Estimates, from a fitted model

Columns: ML-estimated static dielectric constant; ML-estimated enthalpy of formation [eV per atom]; ML-estimated modulus of compression [GPa]; ML-estimated melting point [K]; ML-estimated Debye θ [K]
monoclinic BrN (P2_1/c) is 4.52, 0.23, 7.6, 240, 117
Sr10(PO4)6(OH)2 is 9.3, -3.1, 80, 1800, 432
orthorhombic SiPtO3 (Pnma) is 5.9, -1.9, 76, 1400, 358
CaSiSn0.95Pb0.05O5 is 17.4, -2.8, 120, 1800, 502
Co1.99Si0.01O3 is 14.0, -1.3, 230, 1700, 602
orthorhombic DyTaRuO6 (Pnma) is 23.6, -2.7, 170, 1900, 419
Mg0.9Sr0.1MnO3 is 17.1, -2.4, 190, 1800, 686
Sr2NiSn2O7 is 13.0, -2.3, 130, 2000, 406
ZnZrO3 is 22.3, -3.0, 180, 1900, 503
Rb3Bi2Cl9 is 12.4, -1.6, 15, 850, 157
Y4Hf3O12 is 19.6, -3.9, 170, 2700, 493
SrRu(BSe3)2 is 11.9, -0.69, 37, 1100, 202
Sm2Ni2O5 is 19.3, -2.6, 160, 2000, 410
Pr2GeZnO6 is 21.0, -2.9, 160, 1800, 441
Na3VSb4O10 is 11.9, -1.8, 36, 950, 276
PbSn0.1Se0.9O3 is 27.3, -1.2, 43, 990, 220